Machine-learning estimates, not calculations

surrogate HSE06 predicts that a nearest-neighbor N_C–Be_Si pair in 3C-silicon carbide (space group F-43m, cubic) has a binding energy of the complex for (Be_Si–N_C) (q = 0) formed from Be_Si (q = -1) + N_C (q = +1) (positive means attraction) of 1.17 eV. ML-HSE06 predicts that Ge on Al's site next to S on O's site in alpha-Al2O3 (space group R-3c) has a binding energy of the complex for (Ge_Al–S_O) (q = +5) formed from Ge_Al (q = +1) + S_O (q = +4) (positive means attraction) of -1.44 eV.